* Bi₂TeO₅(100)/ZnGa₂O₄(110) interface: ML-r2SCAN+rVV10 with HSE06 band edges valence band offset of Bi₂TeO₅ with respect to ZnGa₂O₄ 1.36 eV